ML estimates for materials that may not exist (not calculations)

Crystal  Space group  Functional  Remark  Result
KRbBa4ZrH8Os  #1  ML-r2SCAN+U  -  effective mass (holes) 5 m₀
non-crystalline Al–Te–Se (16 at.% Al, 35 at.% Te and 49 at.% Se)  -  ML-r2SCAN+D3  a learned potential made the glass  formation energy E_f -0.2 eV/atom